# Learned estimates of DFT results (not simulated directly)

With ML-DFT-r2SCAN, we obtain for Sc₂TiNiGa₄ [Amm2] a predicted VBM–CBM gap of 0.00 eV.
With ML-DFT-r2SCAN, we obtain for Rb2Cs2IrO4 [P21/c] a predicted VBM–CBM gap of 1.19 eV.
With ML-r2SCAN+rVV10, we obtain for La₂Y₂As₃Pb₂Se₃ [R32] a predicted VBM–CBM gap of 0.00 eV.
With ML-DFT-r2SCAN, we obtain for La6Mg3AlIn6Fe3 [C2/m] a predicted VBM–CBM gap of 0.00 eV.